Estimated by a model fitted to DFT

1. Cmcm SnSe(010) on P4/nmm PbClF(001): surrogate r2SCAN+rVV10 work of separation W_sep 0.33 J/m²